Output of a DFT surrogate for possibly hypothetical materials

ML-r2SCAN on a learned potential's paths run on rhombohedral gallium oxide [R-3c, #167], O vacancy diffusion, ion charge: -2, path: the easiest finished: activation barrier for hopping = 1.44 eV
ML-hybrid DFT (HSE06) run on triclinic Y2Ba(SO4)2(TeO3)2 [P-1, #2], (001) facet, from the bulk band edges finished: IP = 7.46 eV